# Predictions of a model fitted to DFT for real and hypothetical materials (not first-principles results)

Crystal; Space group; Theory; Plasmonic quality factor −ε1/ε2 at 633 nm
La5Y2Ga10Ru2Au; P-4m2; ML-r2SCAN; 0.07
rhombohedral intermetallic Y4Ru2Pd; R-3m; ML-r2SCAN; 0.25
tetragonal AuGe5Se4; I4/mmm; ML-r²SCAN+rVV10; 0.27
tetragonal intermetallic CaZr2Cu; P4/mmm; ML-r2SCAN; 0.29
Sr2Ge2Cu15; R-3m; ML-r2SCAN; 0.85
tetragonal intermetallic RhPdAl2; P4/mmm; ML-r2SCAN; 0.61
monoclinic intermetallic Al6Zn5; C2/m; ML-r2SCAN; 1.06
tetragonal SrPdGeSi; I41/amd; ML-r2SCAN; 0.26
rhombohedral intermetallic Ni6Ga; R-3m; ML-r2SCAN; 0.55
orthorhombic Si3HfPt4; Pmma; ML-r2SCAN; 0.01
orthorhombic intermetallic Sr2RuIrIn4; Amm2; ML-r2SCAN; 0.29
orthorhombic strontium copper antimonide (Sr3Cu2Sb7); Cmmm; ML-r2SCAN; 0.53
tetragonal intermetallic CaNi9Al4; I4/mcm; ML-r2SCAN; 0.46
hexagonal intermetallic Fe5Zn2Mn; P63mc; ML-r2SCAN; 0.23
rhombohedral intermetallic LaPd3Zn2; R-3m; ML-r2SCAN; 0.30
orthorhombic zirconium palladium phosphide (Zr5Pd9P7); Amm2; ML-r2SCAN; 0.00
monoclinic Ba2Al3Ge3RuRh4; Cm; ML-r2SCAN; 0.09
Ag2Au4In3; C2/m; ML-r2SCAN; 1.14
tetragonal intermetallic ZrTi4In2Ga; I-4m2; ML-r2SCAN; 0.05
Y3Nb15CdRu3; Pm-3m; ML-r2SCAN; 0.20
tetragonal intermetallic Y2RuCu; P4/mmm; ML-r2SCAN; 0.17
tetragonal intermetallic Fe2IrIn3; P4/mmm; ML-r2SCAN; 0.10
tetragonal intermetallic Al4Sr5; I4/mmm; ML-r2SCAN; 0.23
monoclinic Ba2Sr2MgZn5Ag; Cm; ML-r2SCAN; 0.76